Surrogate-model predictions

With estimated r2SCAN+rVV10, we obtain for the AlB₂(10-11)/Mg₃P₂(110) interface (remark: this method failed a lab check: work of separation) a work of separation of 1.35 J/m². Calculations on the LaYO₃(001)/BaZrO₃(110) interface with estimated r2SCAN+rVV10 yield a work of separation of 2.7 J/m². With estimated r2SCAN+rVV10, we obtain for the SrSn₂As₂(0001)/Mo₃Ga(111) interface a work of separation of 2.13 J/m². Calculations on the BaNbO₃(110)/tetragonal BaTiO₃(110) interface with estimated r2SCAN+rVV10 (remark: this method failed a lab check: work of separation) yield a work of separation of 3.33 J/m².